Predictions of a model fitted to DFT

La7Ta14Co3Ag7W [#129] by ML-r²SCAN -> average interband contribution to Im(ε) in the 800–2500 nm range 46
Y2ZrMnCd2S10 [#8], at T = 300 K by ML-r²SCAN -> median phonon group velocity (heat-carrying modes) 2.2 km/s
Sr2GaNbO6 [I4/m] by ML-HSE06 -> optical index n 2.1
Rb6Ba5I6F10 [#12] by ML-r²SCAN with spin–orbit coupling -> valence-band spin splitting 0.0 meV
HfZrSiS [#186] by ML-r²SCAN -> solar absorptance of an opaque sample 46 %
K6U2Al2Sn5S15O [#4] by ML-r²SCAN+rVV10 -> zero-point energy (ZPE) 34 meV/atom
CaFe4Zn [#216] by ML-r²SCAN -> L* 80
layered perovskite RbLaNb2O7 [#74] by ML-r²SCAN -> estimated band-gap deformation potential dE_g/d ln V -1.4 eV